A fitted model's guesses:

With ML-r²SCAN, we obtain for Sr4CaB3N6 (Im-3m) a 12 component of the elastic stiffness tensor in Voigt notation of 55 GPa.
With ML-r²SCAN, we obtain for monoclinic Ag2In2TiS6 (C2/m) a 12 component of the elastic stiffness tensor in Voigt notation of 40 GPa.
With ML-r2SCAN+rVV10, we obtain for SnO2Se2Cl8 (C2/c) a 12 component of the elastic stiffness tensor in Voigt notation of 9 GPa.
Calculations on SrAuGa4 (Cmcm) with ML-r²SCAN yield a 12 component of the elastic stiffness tensor in Voigt notation of 36 GPa.